Estimated by a model fitted to DFT

- Pm-3m PdCu3(100) on R-3m NaErS2(10-14): surrogate r2SCAN+rVV10 (remark: this method failed a lab check: work of separation) work of separation 1.34 J/m²
- Ti9Se2(010) on an AgYTe2(001) substrate: surrogate r2SCAN+rVV10 (remark: this method failed a lab check: work of separation) work of separation 1.03 J/m²
- Pd(110) on a DyH2(111) substrate: surrogate r2SCAN+rVV10 work of separation 3.24 J/m²
- Cs(110) on a Ti3AlC(100) substrate: surrogate r2SCAN+rVV10 work of separation 0.7 J/m²
- PtSn(10-10) on a TaNi2(001) substrate: surrogate r2SCAN+rVV10 work of separation 2.95 J/m²
- NbRh3(100) on a PtIn2(110) substrate: surrogate r2SCAN+rVV10 work of separation 3.18 J/m²
- MgAu(110) on a Fe2B(101) substrate: surrogate r2SCAN+rVV10 work of separation 2.38 J/m²
- P21212 Pd7Se4(110) on Pnma BaCO3(001): surrogate r2SCAN+rVV10 (remark: this method failed a lab check: work of separation) work of separation 0.71 J/m²
- Nb6C5(021) on a TiAl(001) substrate: surrogate r2SCAN+rVV10 work of separation 4.69 J/m²
- Al(110) on a TaN(10-10) [P-6m2] substrate: surrogate r2SCAN+rVV10 work of separation 2.25 J/m²
- Zr5Te4(100) on an YPt2(110) substrate: surrogate r2SCAN+rVV10 work of separation 1.43 J/m²
- Fm-3m Ca(111) on P-62m TaN(10-10): surrogate r2SCAN+rVV10 work of separation 2.91 J/m²
- R-3m Y2C(0001) on P63mc GaN(10-10): surrogate r2SCAN+rVV10 (remark: this method failed a lab check: work of separation) work of separation 2.67 J/m²
- AlAs(110) on a ZnIn2Se4(100) substrate: surrogate r2SCAN+rVV10 work of separation 0.62 J/m²
- BeF2(10-10) on an AlGaN2(010) [wurtzite (10-10)] substrate: surrogate r2SCAN+rVV10 work of separation 1.76 J/m²
- Pd3Te2(110) on a Cu2MgSiSe4(010) substrate: surrogate r2SCAN+rVV10 (remark: this method failed a lab check: work of separation) work of separation 0.74 J/m²
- Pnma HfSi(110) on F-43m BN(100): surrogate r2SCAN+rVV10 (remark: this method failed a lab check: work of separation) work of separation 2.48 J/m²
- R-3m Bi3Se4(0001) on Immm Nb3B4(101): surrogate r2SCAN+rVV10 work of separation 2.43 J/m²
- hexagonal La(0001) on a ZnF2(100) substrate: surrogate r2SCAN+rVV10 (remark: this method failed a lab check: work of separation) work of separation 2.9 J/m²
- ZrSi2(021) on a RhTe(10-10) substrate: surrogate r2SCAN+rVV10 work of separation 1.83 J/m²
- Cs2PtCl6(110) on a TeO3(01-12) substrate: surrogate r2SCAN+rVV10 work of separation 0.35 J/m²
- Ti2GaC(0001) on a CuBSe2(101) substrate: surrogate r2SCAN+rVV10 (remark: this method failed a lab check: work of separation) work of separation 2.98 J/m²
- Hf5Te4(110) on a ScTaO4(110) substrate: surrogate r2SCAN+rVV10 (remark: this method failed a lab check: work of separation) work of separation 0.95 J/m²
- Rh(100) on an InF3(10-14) substrate: surrogate r2SCAN+rVV10 (remark: this method failed a lab check: work of separation) work of separation 1.34 J/m²
- ScPt(110) on a Ni3P(101) substrate: surrogate r2SCAN+rVV10 work of separation 3.06 J/m²
- Os(0001) on AlF3(11−20) (rhombohedral trifluoride structure): surrogate r2SCAN+rVV10 (remark: this method failed a lab check: a work of adhesion's change between two substrates) work of separation 0.36 J/m²
- Ru5Si3(110) on a Cu3NbS4(110) substrate: surrogate r2SCAN+rVV10 (remark: this method failed a lab check: work of separation) work of separation 1.76 J/m²
- cubic ZrO2(111) on a Bi2O2Se(112) substrate: surrogate r2SCAN+rVV10 work of separation 0.51 J/m²
- TiAl3(112) on a MgPd(110) substrate: surrogate r2SCAN+rVV10 work of separation 2.78 J/m²
- Ni(110) on a NbGa3(101) substrate: surrogate r2SCAN+rVV10 work of separation 4.3 J/m²
- Co2Si(001) on a TaSe3(001) substrate: surrogate r2SCAN+rVV10 work of separation 1.93 J/m²
- Ru7B3(10-10) on an Ag(111) substrate: surrogate r2SCAN+rVV10 work of separation 2.79 J/m²